Neural-network predictions:

With ML-r²SCAN+rVV10, we obtain for Sr17Zn3Si3Sn3P12 (Cm, no. 8) (remark: without LO-TO splitting) a highest optical phonon frequency at Γ of 412 cm-1.
Calculations on amorphous Ga3Ge8Si26Te63 with an ML model of a learned potential yield a mass density (ρ) of 4.43 g/cm3.